Surrogate-model predictions

1. SnO (space group P4/nmm), carbon migration by the vacancy mechanism, tetragonal, on O's site, paired with a vacancy of O, charge 0: ML-predicted r2SCAN hopping barrier for long-range diffusion 1.48 eV
2. bulk 2H-WS2, Ta(i)(+5): estimated HSE06 migration energy 1.43 eV
3. SiC, mobile interstitial Co carrying total charge +1, 3C: estimated r2SCAN migration barrier 2.69 eV
4. LaAlO3, diffusing Ni interstitials with charge 0, rhombohedral: estimated r2SCAN long-range migration barrier 1.14 eV
5. In2O3 (space group Ia-3), Se migration by the vacancy mechanism, bixbyite, on O's site, paired with a vacancy of O, charge +2: ML-estimated HSE06 rate-limiting migration barrier 2.27 eV
6. Pt (space group Fm-3m), Sn(Pt) diffusing via V(Pt), fcc: estimated r2SCAN migration barrier 1.42 eV
7. NiSi (space group Pnma), substitutional Fe on the Ni sublattice diffusing with a Ni vacancy, orthorhombic: ML-estimated r2SCAN migration barrier 2.6 eV
8. Cu (space group Fm-3m), Cr migration by the vacancy mechanism, fcc, on Cu's site, paired with a vacancy of Cu: ML-r2SCAN migration energy 0.74 eV
9. Al2O3, Mn_i, q = +3, θ-phase: surrogate r2SCAN energy barrier for diffusion (excluding formation) 0.97 eV
10. ZnO, Nb_Zn–V_Zn complex with charge 0, wurtzite: ML-estimated r2SCAN migration enthalpy 1.7 eV
11. hexagonal La2O3, I_O with a neighbouring V_O in the +3 charge state: estimated r2SCAN energy barrier for diffusion (excluding formation) 1.36 eV
12. quartz-type GeO2, P_int in charge state +3: surrogate r2SCAN kinetic barrier to long-range diffusion 1.55 eV
13. TaC (space group Fm-3m), vacancy-mediated As_Ta (V_Ta partner), rock-salt: ML-estimated r2SCAN migration enthalpy 4.58 eV
14. zinc-blende ZnTe, Cu_int [+2]: ML-estimated r2SCAN migration barrier 0.34 eV
15. ZrSiO4 (space group I41/amd), substitutional Te on the O sublattice diffusing with a O vacancy in the +2 charge state, zircon-type: ML-estimated r2SCAN migration barrier 3.18 eV
16. LiTaO3 (space group R3c), interstitially diffusing Ga in the +1 charge state, rhombohedral: ML-predicted HSE06 migration enthalpy 1.09 eV